Estimated by a model fitted to DFT

diamond (C), Cl at an interstitial site paired with Co at an interstitial site (Cl_i–Co_i) / ML-predicted HSE06 (remark: shallow levels aren't counted) / E(0/-1) - E_VBM: 5.02 eV
BN [F-43m], Ag on B's site next to P on N's site / surrogate HSE06 / binding energy Eb (Fermi level at the conduction band minimum, isolated defects minus complex): -0.23 eV
monoclinic HfO2 [P21/c], Nb on Hf's site next to W on Hf's site / surrogate HSE06 / binding energy Eb (Nb_Hf⁰ + W_Hf⁰ -> (Nb_Hf-W_Hf)⁰, isolated defects minus complex): 0.05 eV
wurtzite GaN, F-on-N substitution paired with a Hf-on-Ga substitution (F_N–Hf_Ga) / ML-estimated HSE06 (remark: shallow levels aren't counted) / E(+3/+1) - E_VBM: 1.89 eV
4H-SiC, diffusion of interstitial Mg, charge state 0 / ML-r2SCAN / migration barrier: 2.2 eV
monoclinic ZrO2 [P2_1/c], F-on-O substitution paired with a Li-on-Zr substitution (F_O–Li_Zr) / estimated HSE06 / binding energy Eb (F_O⁺¹ + Li_Zr⁺¹ -> (F_O-Li_Zr)⁺², isolated defects minus complex): 0.28 eV
wurtzite AlN [P6_3mc], Y-on-Al substitution paired with a Zn-on-Al substitution (Y_Al–Zn_Al) / ML-HSE06 (remark: shallow levels aren't counted) / E_CBM - E(0/-1): 4.58 eV
α-Al2O3 [R-3c], Y on Al's site next to interstitial F / ML-estimated HSE06 / binding energy Eb (Y_Al⁰ + F_i⁰ -> (Y_Al-F_i)⁰, isolated defects minus complex): 0.72 eV
rutile SnO2 [P42/mnm], Sc on Sn's site next to interstitial F / ML-HSE06 / binding energy Eb (Fermi level at the valence band maximum, isolated defects minus complex): 0.72 eV
α-quartz SiO2 [P3221], F on O's site next to S on O's site / ML-HSE06 / binding energy Eb (F_O⁻¹ + S_O⁰ -> (F_O-S_O)⁻¹, isolated defects minus complex): 0.72 eV
bixbyite Y2O3, diffusion of interstitial P, charge state +5 / ML-predicted HSE06 / migration barrier: 2.81 eV
2H-MoS2 [P6_3/mmc], Ga-on-S substitution paired with a vacant S site (Ga_S–Va_S) / ML-estimated HSE06 (remark: shallow levels aren't counted) / E(+1/0) - E_VBM: 0.15 eV
diamond cubic Si [Fd-3m], substitutional P paired with Na at an interstitial site (P_Si–Na_i) / ML-HSE06 / binding energy Eb (Fermi level at the conduction band minimum, isolated defects minus complex): 0.07 eV
HfZrO4 [Pc], Fe on Zr's site next to N on O's site, an ordered alloy / surrogate HSE06 / binding energy Eb (neutral defects, isolated defects minus complex): 1.58 eV
zinc-blende AlAs [F-43m], Hf on Al's site next to Sn on Al's site / estimated HSE06 / binding energy Eb (Hf_Al⁰ + Sn_Al⁺¹ + e⁻ -> (Hf_Al-Sn_Al)⁰, isolated defects minus complex): 0.13 eV
β-Ga2O3 [C2/m], Cl-on-O substitution paired with Na at an interstitial site (Cl_O–Na_i) / ML-HSE06 / binding energy Eb (neutral defects, isolated defects minus complex): -0.34 eV
HfSiO4 [I4_1/amd], Fe at an interstitial site paired with Na at an interstitial site (Fe_i–Na_i) / estimated HSE06 (remark: shallow levels aren't counted) / E(+3/+2) - E_VBM: 2.29 eV
rhombohedral LaAlO3 [R-3c], Lu-on-La substitution paired with H at an interstitial site (Lu_La–H_i) / ML-predicted HSE06 / binding energy Eb (Lu_La⁰ + H_i⁻¹ -> (Lu_La-H_i)⁻¹, isolated defects minus complex): 0.13 eV
diamond-cubic Ge [Fd-3m], single vacancy paired with N at an interstitial site (Va_Ge–N_i) / surrogate HSE06 / binding energy Eb (Va_Ge⁻¹ + N_i⁰ -> (Va_Ge-N_i)⁻¹, isolated defects minus complex): 2.28 eV
bixbyite Sc2O3, Al-on-Sc substitution paired with a Sn-on-Sc substitution (Al_Sc–Sn_Sc) / estimated HSE06 (remark: shallow levels aren't counted) / E(+1/-1) - E_VBM: 4.29 eV
zincblende CdTe, diffusion of interstitial Hf, charge state +3 / estimated r2SCAN / migration barrier: 1.35 eV
beta-Si3N4 [P6_3/m], Hf-on-Si substitution paired with an In-on-Si substitution (Hf_Si–In_Si) / ML-estimated HSE06 (remark: shallow levels aren't counted) / E(0/-1) - E_VBM: 0.6 eV
antiferrodistortive SrTiO3, Cd-on-Ti substitution paired with a Fe-on-Ti substitution (Cd_Ti–Fe_Ti) / ML-estimated HSE06 / binding energy Eb (neutral defects, isolated defects minus complex): 0.36 eV